* 1L-antimonene in contact with Ru (0001): ML-r2SCAN+rVV10 rigid work of separation 1.94 J/m^2
* 1L-BiOBr in contact with IrTe$_2$: ML-r2SCAN+rVV10 rigid work of separation 0.23 J/m^2
* 1L-HfSe$_2$ in contact with Tl (10-10): ML-r2SCAN+rVV10 rigid work of separation 0.48 J/m^2
* 1L-WSi$_2$N$_4$ in contact with graphite: ML-r2SCAN+rVV10 rigid work of separation 0.35 J/m^2
* monolayer arsenene on Os(0001): ML-r2SCAN+rVV10 rigid work of separation 1.97 J/m^2
* 1L-PtSe$_2$ in contact with Sn (101): ML-r2SCAN+rVV10 rigid work of separation 0.48 J/m^2
* 1L-WSe$_2$ in contact with CoSi$_2$ (110): ML-r2SCAN+rVV10 rigid work of separation 0.51 J/m^2
* 1L-BiOI in contact with ZrSiTe: ML-r2SCAN+rVV10 rigid work of separation 0.22 J/m^2
* 1L-InSe in contact with Td-MoTe$_2$: ML-r2SCAN+rVV10 rigid work of separation 0.23 J/m^2
* 1L-PdS$_2$ in contact with Au (110): ML-r2SCAN+rVV10 rigid work of separation 0.85 J/m^2
* 1L-GaSe in contact with Sb (0001): ML-r2SCAN+rVV10 rigid work of separation 0.22 J/m^2
* 1L-PtSe$_2$ in contact with Hf (0001): ML-r2SCAN+rVV10 rigid work of separation 3.02 J/m^2